Estimates, from a fitted model

# ML-estimated highest phonon frequency [cm^-1]; ML-estimated Young's modulus [GPa]
K0.6Ag0.4AuC2N2 is 2235, 23.0
Ba2Sr(TlO3)2 is 568, 98
Na0.71K2.29NbO8 is 881, 44.1
LaGaSe3 is 263, 66
Co3SeS3Cl (R3m) is 439, 96
HoSbO4 is 769, 180
Pr2Ti2O7 is 773, 218
Sr3Ca2Te4Se is 189, 60